Estimated by a model fitted to DFT

compound & space group & system & functional & result \\
\hline
bixbyite In2O3 & - & Se on O's site next to Zn on In's site & surrogate HSE06 & charge-conserving binding energy for Se_O(+2) + Zn_In(-1) → Se_O–Zn_In(+1) 1.79 eV \\
alpha-Al2O3 & R-3c & Mg on Al's site next to interstitial Na & ML-HSE06 & neutral-state association energy 7.92 eV \\